Estimates, from a fitted model

Columns: ML-estimated elastic constant C11 [GPa]; ML-estimated modulus of rigidity [GPa]
Ho8Te: 80 28.2
MnCoIn: 160 49.1
Zr$_3$Al$_2$CoC: 270 89
Zn$_{0.74}$Fe$_{0.18}$Mg$_{0.0792}$Sr$_{0.0008}$Al$_{1.99}$O$_4$: 290 103
Rh$_{0.25}$Ru$_{0.75}$S$_{1.9}$: 320 108
KCa$_2$YbS$_6$O$_{22}$: 67 19.5
Rb$_2$AgBiCl$_6$: 43 8.8
Cs$_5$Ni$_3$Cl$_{11}$: 27 7.1
Ti0.1Zr2.9N4: 400 131
Sb$_{12}$Ru$_4$S: 180 53
ScSn: 130 41.4
SrKH$_3$: 50 17.3
LiCdF3: 130 29.7
CaBr$_2$O$_6$: 61 17.4
Y$_2$HgS$_4$: 90 23.3
MgLa2S4: 100 31.6
Na$_9$K$_2$Al$_3$Br$_2$Cl$_{18}$: 31 8.9
TaTlO$_3$: 280 79
CuI$_2$: 28 8.8
cubic Eu$_3$Ni$_4$Se$_4$ [#217]: 120 31.5
P0.25V0.75F5: 20 8.9
Nb$_{3.19}$Al$_{0.81}$: 250 47.1
ZnHF: 65 20.0
Ru0.9Co0.1 [Fm-3m]: 500 175
Zn$_2$Si: 140 51
K$_3$LuMg$_3$SF$_{10}$: 120 36.7
Ni2SmCN2: 300 75
hexagonal Pr$_6$HoMn$_6$ [#191]: 75 20.7
Ti0.04Zr0.96N0.91: 510 160
NaCdF$_3$: 120 22.9
Sr$_3$NiSb$_2$O$_9$: 230 58
YSnPd: 160 46.0